Machine-learning estimates, not calculations

{"formula": "monoclinic hafnium oxide", "case": "In–Na complex (In_Hf–Na_Hf)", "xc": "estimated HSE06", "remark": "shallow levels aren't counted", "(4-/2-) defect level above the top of the valence band [eV]": 2.06}
{"formula": "diamond cubic silicon", "case": "La–Li complex (La_Si–Li_i)", "xc": "ML-HSE06", "remark": "shallow levels aren't counted", "(1+/2+) defect level above the top of the valence band [eV]": 0.19}
{"formula": "ordered Hf0.5Zr0.5O2", "sg": "Pc", "case": "Fe–Mn complex (Fe_i–Mn_i), ordered alloy", "xc": "ML-HSE06", "remark": "shallow levels aren't counted", "(2+/3+) defect level above the top of the valence band [eV]": 2.6}
{"formula": "wurtzite aluminum nitride", "sg": "P6_3mc", "case": "Te–Li complex (Te_N–Li_i)", "xc": "surrogate HSE06", "remark": "shallow levels aren't counted", "(0/2+) defect level above the top of the valence band [eV]": 4.53}
{"formula": "α-alumina", "sg": "R-3c", "case": "F–Be complex (F_O–Be_i)", "xc": "ML-estimated HSE06", "remark": "shallow levels aren't counted", "(1+/3+) defect level above the top of the valence band [eV]": 5.24}
{"formula": "α-quartz silica", "sg": "P3_221", "case": "S–F complex (S_O–F_i)", "xc": "ML-estimated HSE06", "remark": "shallow levels aren't counted", "(0/1+) defect level above the top of the valence band [eV]": 2.8}
{"formula": "hexagonal lanthanum oxide", "case": "B–Ni complex (B_La–Ni_La)", "xc": "surrogate HSE06", "remark": "shallow levels aren't counted", "(2+/3+) defect level above the top of the valence band [eV]": 0.47}
{"formula": "4H-SiC", "sg": "P63mc", "case": "F on C's site next to K on C's site", "xc": "ML-HSE06", "remark": "shallow levels aren't counted", "(1+/2+) defect level above the top of the valence band [eV]": 1.04}
{"formula": "zinc-blende boron nitride", "case": "Ga–vacancy complex (Ga_B–v_N)", "xc": "ML-estimated HSE06", "remark": "shallow levels aren't counted", "(1-/0) defect level above the top of the valence band [eV]": 4.17}
{"formula": "m-zirconia", "case": "Hf–Si complex (Hf_Zr–Si_O)", "xc": "surrogate HSE06", "remark": "shallow levels aren't counted", "(1-/0) defect level above the top of the valence band [eV]": 3.27}